Estimated by a model fitted to DFT

- AuZn(110)/AlF3(01-12) interface: estimated r2SCAN+rVV10 (remark: this method failed a lab check: work of separation) work of separation 0.37 J/m²
- Pm-3m PdCu3(100) on P-421c Pd4S(001): estimated r2SCAN+rVV10 work of separation 3.75 J/m²
- Pm-3m Po(100) on Pm-3m ZrIr3(110): estimated r2SCAN+rVV10 work of separation 2.92 J/m²
- YbPd(111)/ScSi(001) interface: estimated r2SCAN+rVV10 work of separation 2.59 J/m²
- Hf3AlN(021)/TiSb2(101) interface: estimated r2SCAN+rVV10 work of separation 2.76 J/m²
- P6/mmm YB2(10-11) on I4/mmm VNi3(001): estimated r2SCAN+rVV10 work of separation 3.79 J/m²
- TiN(001)/Hf-ended SrHfO3(010) interface: estimated r2SCAN+rVV10 (remark: this method failed a lab check: a work of adhesion's change between two substrates) work of separation 2.43 J/m²
- TiO(201)/InGaSb2(100) [zincblende (110)] interface: estimated r2SCAN+rVV10 (remark: this method failed a lab check: work of separation) work of separation 1.58 J/m²
- Ti3Al(10-10)/fcc Co(110) interface: estimated r2SCAN+rVV10 work of separation 4.71 J/m²
- TiRu(100)/CaMg2Bi2(10-11) interface: estimated r2SCAN+rVV10 (remark: this method failed a lab check: work of separation) work of separation 1.98 J/m²
- TaS2(0001)/Zr3GeO8(101) interface: estimated r2SCAN+rVV10 (remark: this method failed a lab check: work of separation) work of separation 0.51 J/m²
- Nb3Sn(111)/TiTc(110) interface: estimated r2SCAN+rVV10 work of separation 4.11 J/m²
- F-43m YPtSb(110) on Pnma GdGaO3(001): estimated r2SCAN+rVV10 work of separation 1.48 J/m²
- Na(110)/Ti5Si3(10−10) interface: estimated r2SCAN+rVV10 (remark: this method has passed no lab check, and failed one on pairs that react) work of separation 1.25 J/m²
- Fd-3m C(100) on P4/nmm BiOF(001): estimated r2SCAN+rVV10 work of separation 0.53 J/m²
- CuAu(101)/α-silicon nitride-structured Si3N4(10−10) interface: estimated r2SCAN+rVV10 (remark: this method failed its lab check) work of separation 1.88 J/m²
- Al3Sc(111)/Ni2B(101) interface: estimated r2SCAN+rVV10 (remark: this method has passed no lab check, and failed one on pairs that react) work of separation 3.78 J/m²
- TmIn3(110)/Lu2Si2O7(010) interface: estimated r2SCAN+rVV10 (remark: this method failed a lab check: work of separation) work of separation 1.43 J/m²
- P-31c Ti6O(0001) on Fm-3m YSb(100): estimated r2SCAN+rVV10 work of separation 2.34 J/m²
- InN(10-10)/CaMoO4(001) interface: estimated r2SCAN+rVV10 work of separation 0.81 J/m²
- Cu3Au(111)/TiAl-ended Ti3AlC(001) interface: estimated r2SCAN+rVV10 (remark: this method has passed no lab check, and failed one on pairs that react) work of separation 2.98 J/m²
- Cu(100)/TaRu(110) interface: estimated r2SCAN+rVV10 work of separation 3.9 J/m²
- I41md NbAs(001) on Fm-3m ZrB12(100): estimated r2SCAN+rVV10 work of separation 4.72 J/m²
- TiRu(100)/Ni3P(110) interface: estimated r2SCAN+rVV10 work of separation 4.52 J/m²